Approximate values: calculated results with some random noise added.

According to approximate HSE06 + spin-orbit coupling, the CBM of In0.5625Al0.0625Ga0.375As relative to InP for InP/In0.5625Al0.0625Ga0.375As on InP(001) equals -0.2 eV.
For the CBM of SrSnO3 relative to CaHf0.25Sn0.75O3 of the CaHfxSn1−xO3 (x = 0.25)/strontium stannate heterojunction, strained to CaHf0.25Sn0.75O3 (001) (remark: this method failed a lab check: barrier for electrons), approximate dielectric-dependent hybrid + spin-orbit coupling yields about -1.3 eV.
Density functional theory with approximate HSE06 + spin-orbit coupling puts the CBM of InAs relative to In0.375Ga0.625P0.5Sb0.5 for the In0.375Ga0.625P0.5Sb0.5/indium arsenide heterojunction, strained to InAs0.5625P0.4375 (001) at about -0.4 eV.
In approximate HSE06 + spin-orbit coupling, the CBM of Ge relative to Si0.25Ge0.65625Sn0.09375 associated with the Si0.25Ge0.65625Sn0.09375/germanium heterojunction, strained to Ge (110) is about 0.23 eV.
With approximate HSE06 + spin-orbit coupling, the CBM of InP relative to Zn0.4375Cd0.5625Se0.75Te0.25 for Zn0.4375Cd0.5625Se0.75Te0.25/InP on InP(110) (remark: this method failed a lab check: barrier for electrons) is -0.2 eV.
According to approximate HSE06 + spin-orbit coupling, the CBM of Ge relative to Si0.3125Ge0.59375Sn0.09375 for Si0.3125Ge0.59375Sn0.09375/Ge on Si0.5Ge0.5(001) equals 0.29 eV.
Approximate dielectric-dependent hybrid + spin-orbit coupling predicts the CBM of La0.5Bi0.5Al0.25Sc0.75O3 relative to KNbO3 for the potassium niobate/La0.5Bi0.5Al0.25Sc0.75O3 heterojunction, strained to SrZr0.25Hf0.75O3 (001) (remark: this method failed a lab check: barrier for electrons) to be 1.91 eV.
Question: For the In0.1875Al0.8125As0.5625Sb0.4375/In0.4375Al0.5625As0.75Sb0.25 heterojunction, strained to InP (001), what is the CBM of In0.4375Al0.5625As0.75Sb0.25 relative to In0.1875Al0.8125As0.5625Sb0.4375 in approximate HSE06 + spin-orbit coupling? Answer: -0.35 eV.
In the approximate HSE06 + spin-orbit coupling description of the germanium/Al0.1875Ga0.8125P0.5Sb0.5 heterojunction, strained to Ge (110) (remark: this method failed a lab check: barrier for electrons), the CBM of Al0.1875Ga0.8125P0.5Sb0.5 relative to Ge is about 0.2 eV.
The value we adopt for the approximate HSE06 + spin-orbit coupling CBM of In0.375Al0.625As0.5P0.5 relative to In0.25Al0.75As0.9375P0.0625 of the In0.25Al0.75As0.9375P0.0625/In0.375Al0.625As0.5P0.5 heterojunction, strained to GaAs0.6875Sb0.3125 (001) is about 0.29 eV.
